monoclinic Ca2InTaO6 (P21/c)
functional: ML-r2SCAN shifted to the HSE06 gap
direct absorption edge (α = 1 μm⁻¹): 5.94 eV

orthorhombic LuMnPO (Pmc21)
functional: ML-r2SCAN shifted to the HSE06 gap
direct absorption edge (α = 1 μm⁻¹): 1.28 eV